At the ML-DFT-r2SCAN level, CaAu4Ga2 [I4/mmm] shows an opaque-surface solar absorptance α_sol of 28.2 %.
At the ML-DFT-r2SCAN level, NiSbY2 [Fm-3m, #225] shows an imaginary part of the interband dielectric function at 1.5 eV of 13.1.
According to ML-DFT-r2SCAN, Ba7Ga2SiTe3Pd9 [P-4m2] has a ρ × λ (best axis) of 29.4 ×10⁻¹⁶ Ω m².
According to ML-r2SCAN+rVV10, a-SiB0.368C0.386 (2.531 g/cc) (remark: a learned potential made the glass; the potential biases the coordination) has a ⟨CN⟩ of 4.1.
At the ML-r2SCAN+rVV10 level, HfSiTe [P4/nmm, #129] shows an absorption cross section per unit volume of a small sphere in water from 700 to 1350 nm of 8.6 μm²/μm³.
At the ML-DFT-r2SCAN level, BiRhZr6 [Pm-3, #200] shows an imaginary part of the interband dielectric function at 2 eV of 24.4.
At the ML-DFT-r2SCAN level, Ga2Pd3Te2 [R-3m, #166] shows a mass density of 8.12 g cm⁻³.
At the ML-DFT-r2SCAN level, AsCuTi [Pnma, #62] shows a C11 of 209 GPa.